# ML estimates for materials that may not exist

formula  functional  remark  Young's modulus [GPa]
a-Ge46Te20Se34 (at.%)  ML-r2SCAN+rVV10  a learned potential made the glass  26.7
a-Pb8Sb45Te47 (at.%)  ML-r2SCAN+rVV10  a learned potential made the glass  22.8
a-Si0.75Ba0.12La0.07Al0.06O1.388N0.284  ML-r2SCAN+rVV10  a learned potential made the glass  81
amorphous Fe74Co15P11  ML-DFT (r2SCAN)  a learned potential made the glass; the modulus is about 15% above a fully relaxed glass's  149